Crystal  Space group  System  Method  Remark  Result
Mo2STe2  No. 12  -  ML-r2SCAN+rVV10  -  bulk modulus B0 71 GPa
BaBeN4Th2  No. 63  -  ML-DFT (r2SCAN)  -  average electron effective mass 0.64 m_e
AuCu7Pd3Sc2Si  No. 1  -  ML-DFT (r2SCAN)  -  intrinsic resistivity at 300 K 21.0 micro-ohm cm
Al6MnPd5  No. 71  -  ML-DFT (r2SCAN)  -  formation enthalpy -0.72 eV atom⁻¹
AsSbTeS2  Cmc21  -  ML-DFT (r2SCAN)  -  high-frequency dielectric constant ε∞ (r2SCAN) 14.7
Pm-3m VRh3(100) contact to Fm-3m strontium selenide (100)  -  -  ML-r2SCAN+rVV10 with HSE06 band edges  this method failed a lab check  electron injection barrier 0.49 eV
Sb3Au electrode on amorphous hafnium oxide, interfacial oxygen 4.5 nm⁻²  -  -  ML-DFT (r2SCAN)  a learned potential made the glass  ideal work of separation with unrelaxed surfaces 2.13 J/m^2
glassy Mg0.88La0.12O1.06  -  -  ML-DFT (r2SCAN)  a learned potential made the glass  ε(0) 12.6
Na2O7P2Sr  No. 2  -  ML-DFT (r2SCAN)  without LO-TO splitting  highest-frequency Γ mode without LO–TO splitting 1184 cm-1
(111)-oriented Mg3O12Si4Zn surface  No. 51  -  ML-DFT (r2SCAN)  -  E_surf 1.29 J/m^2
monolayer GaS on Al(100)  -  -  ML-r2SCAN+rVV10  -  work of separation without relaxation 0.27 J/m^2
Ca2Fe2Ge2Zn  No. 12  -  ML-DFT (r2SCAN)  -  bulk modulus B0 63 GPa
tungsten(100)/monolayer lead iodide junction  -  -  ML-r2SCAN+rVV10 with HSE06 band edges  this method failed a lab check  electron injection barrier 1.17 eV
titanium disulfide/monolayer molybdenum ditelluride junction  -  -  ML-r2SCAN+rVV10  -  work of separation without relaxation 0.32 J/m^2
Na2NiSe4Si  No. 121  -  ML-DFT (r2SCAN)  -  high-frequency dielectric constant ε∞ (r2SCAN) 6.42
germanium(110)/vanadium dihydride interface  -  -  ML-r2SCAN with HSE06 band edges  this method failed a lab check  electron injection barrier 0.46 eV
NaSr2TcAsP3  I-42d  -  ML-DFT (r2SCAN)  -  average electron effective mass 0.78 m_e
glassy Nb0.78Y0.22O2.28  -  -  ML-r2SCAN+rVV10  a learned potential made the glass  modulus of elasticity in tension 77 GPa
Li7NaO24Ta8  No. 1  -  ML-TASK  -  predicted E_gap 4.38 eV
(001)-oriented CaIn2O4 surface  No. 62  -  ML-DFT (r2SCAN)  -  E_ads of CO (r2SCAN) -0.49 eV
Ca2P3Pt7Sc  No. 64  -  ML-DFT (r2SCAN)  -  plasma frequency ωp 2.57 eV
cubic perovskite F3RbSr  -  -  ML-hybrid DFT (HSE06)  -  electronic contribution to the dielectric constant 1.93
MgS2Zn  No. 115  Ir at the Mg position  ML-r2SCAN with HSE06 band edges  further charges may be stable  E(+/0) - E_VBM 1.32 eV
(10-10)-oriented Ag2GaInO4 surface  No. 164  from the bulk band edges  ML-hybrid DFT (HSE06)  -  ionization potential 6.36 eV